Surrogate-model predictions

1. w-AlN, potassium–arsenic defect pair (K_i–As_N): ML-predicted HSE06 complex binding energy ((As_N-K_i)•• formed from As_N• + K_i•, positive if bound) -0.24 eV
2. baddeleyite-type HfO2, hydrogen–arsenic defect pair (H_i–As_Hf): ML-predicted HSE06 complex binding energy ((As_Hf-H_i)× formed from As_Hf′ + H_i•, positive if bound) 0.86 eV
3. rhombohedral LaAlO3 (No. 167), tin–silicon defect pair (Sn_Al–Si_Al): ML-estimated HSE06 complex binding energy ((Si_Al-Sn_Al)• formed from Si_Al• + Sn_Al×, positive if bound) 0.09 eV
4. zircon-type HfSiO4, tin–lanthanum defect pair (Sn_Si–La_Hf): estimated HSE06 complex binding energy ((La_Hf-Sn_Si)• formed from La_Hf• + Sn_Si×, positive if bound) -0.01 eV
5. theta-Al2O3 (C2/m), As on Al's site next to Hf on Al's site: estimated HSE06 complex binding energy ((As_Al-Hf_Al)′′ formed from As_Al′′ + Hf_Al×, positive if bound) 1.23 eV
6. diamond-cubic Ge (No. 227), sulfur–phosphorus defect pair (S_Ge–P_Ge): estimated HSE06 complex binding energy (neutral pair from neutral constituents, positive if bound) 0.92 eV
7. quartz (SiO2) (No. 154), copper–magnesium defect pair (Cu_i–Mg_Si): ML-HSE06 complex binding energy (neutral pair from neutral constituents, positive if bound) 7.02 eV
8. hexagonal La2O3 (P-3m1), Ba on La's site next to Si on La's site: ML-HSE06 complex binding energy ((Ba_La-Si_La)• formed from Ba_La× + Si_La•, positive if bound) 0.64 eV
9. cubic Y2O3 (No. 206), oxygen–titanium defect pair (O_i–Ti_Y): surrogate HSE06 complex binding energy ((Ti_Y-O_i)• formed from Ti_Y• + O_i×, positive if bound) 0.46 eV
10. HfZrO4 (No. 7), oxygen–rhenium defect pair (O_i–Re_Zr), alloy in an ordered configuration: ML-predicted HSE06 complex binding energy ((Re_Zr-O_i)′′′′ formed from Re_Zr′′ + O_i′′, positive if bound) -0.1 eV
11. periclase (MgO), hydrogen–cadmium defect pair (H_i–Cd_Mg): surrogate HSE06 complex binding energy ((Cd_Mg-H_i)′ formed from Cd_Mg× + H_i′, positive if bound) 0.36 eV
12. wurtzite GaN (No. 186), calcium–carbon defect pair (Ca_Ga–C_N): surrogate HSE06 complex binding energy (neutral pair from neutral constituents, positive if bound) 0.76 eV
13. beta-Ga2O3, vacancy–sodium defect pair (Vac_Ga–Na_Ga): ML-estimated HSE06 complex binding energy ((Na_Ga-Vac_Ga)• formed from Na_Ga× + Vac_Ga•, positive if bound) 2 eV
14. c-Si, palladium–bismuth defect pair (Pd_Si–Bi_Si): ML-HSE06 complex binding energy ((Bi_Si-Pd_Si)× formed from Bi_Si• + Pd_Si′, positive if bound) 0.57 eV
15. cubic AlAs, bromine on the arsenic site next to niobium on the aluminum site: ML-predicted HSE06 complex binding energy ((Br_As-Nb_Al)′ formed from Br_As× + Nb_Al′, positive if bound) 0.87 eV
16. cubic BAs, fluorine–silver defect pair (F_As–Ag_B): estimated HSE06 complex binding energy (neutral pair from neutral constituents, positive if bound) 3.42 eV
17. bixbyite In2O3, niobium–aluminum defect pair (Nb_In–Al_In): ML-estimated HSE06 complex binding energy (neutral pair from neutral constituents, positive if bound) 0.11 eV
18. diamond (C), hydrogen–beryllium defect pair (H_i–Be_i): surrogate HSE06 complex binding energy ((Be_i-H_i)′ formed from Be_i× + H_i′, positive if bound) 1.26 eV
19. zinc-blende InP, chlorine–iodine defect pair (Cl_i–I_P): ML-HSE06 complex binding energy ((I_P-Cl_i)••• formed from I_P•• + Cl_i•, positive if bound) -0.54 eV
20. α-quartz GeO2, sodium–calcium defect pair (Na_Ge–Ca_Ge): estimated HSE06 complex binding energy ((Ca_Ge-Na_Ge)′′ formed from Ca_Ge′ + Na_Ge′, positive if bound) 1.57 eV
21. 4H-SiC, vacancy–platinum defect pair (Vac_Si–Pt_C): surrogate HSE06 complex binding energy (neutral pair from neutral constituents, positive if bound) 6.09 eV
22. 2H-WS2 (No. 194), vacancy–beryllium defect pair (Vac_S–Be_W): surrogate HSE06 complex binding energy ((Be_W-Vac_S)× formed from Be_W× + Vac_S×, positive if bound) 1.5 eV
23. β-Si3N4 (No. 176), zinc–titanium defect pair (Zn_Si–Ti_Si): ML-HSE06 complex binding energy (EF at midgap, positive if bound) 0.24 eV
24. monoclinic ZrO2, tungsten–gallium defect pair (W_Zr–Ga_Zr): estimated HSE06 complex binding energy ((Ga_Zr-W_Zr)••• formed from Ga_Zr• + W_Zr••, positive if bound) 0.05 eV
25. InGaZnO4 (P2/m), Re on In's site next to interstitial N, an ordered alloy: surrogate HSE06 complex binding energy (neutral pair from neutral constituents, positive if bound) 1.85 eV
26. anatase TiO2, lithium–phosphorus defect pair (Li_i–P_O): ML-HSE06 complex binding energy ((P_O-Li_i)•••••• formed from P_O••••• + Li_i•, positive if bound) -0.18 eV
27. 2H-MoS2 (P63/mmc), La on Mo's site next to interstitial K: surrogate HSE06 complex binding energy ((La_Mo-K_i)× formed from La_Mo′ + K_i•, positive if bound) 0.45 eV
28. cubic GaSb, indium–fluorine defect pair (In_Ga–F_Sb): ML-predicted HSE06 complex binding energy ((F_Sb-In_Ga)•• formed from F_Sb•• + In_Ga×, positive if bound) 0.39 eV
29. wurtzite ZnO, silicon–lithium defect pair (Si_O–Li_Zn): surrogate HSE06 complex binding energy (EF at the VBM, positive if bound) 4.33 eV
30. CuAu-I ordered InGaAs2 (P-4m2), F on As's site next to a vacancy of Ga, an ordered alloy: surrogate HSE06 complex binding energy ((F_As-Vac_Ga)′ formed from F_As•• + Vac_Ga′′′, positive if bound) 2.74 eV
31. ceria (CeO2) (No. 225), zirconium–beryllium defect pair (Zr_Ce–Be_Ce): estimated HSE06 complex binding energy ((Be_Ce-Zr_Ce)× formed from Be_Ce× + Zr_Ce×, positive if bound) 0.47 eV
32. zinc-blende ZnSe (No. 216), nickel–cobalt defect pair (Ni_i–Co_i): estimated HSE06 complex binding energy ((Co_i-Ni_i)••• formed from Co_i• + Ni_i••, positive if bound) -0.65 eV